Estimated by a model fitted to DFT

- monoclinic HfO2 (P21/c), hydrogen atom at an interstitial site beside a titanium atom occupying a hafnium site: ML-predicted HSE06 (remark: shallow levels aren't counted) location of ε(0/-2) above the valence band edge 4.39 eV